Rough figures, taken from calculations and perturbed at random

Compound, Symmetry, Case, Functional, Binding energy (positive if they attract) (Mg_Hf(-1) + Cu_i(+2) → Mg_Hf–Cu_i(+1)) [eV]
monoclinic HfO2, P21/c, Mg_Hf-Cu_i pair, approximate HSE06, 2.05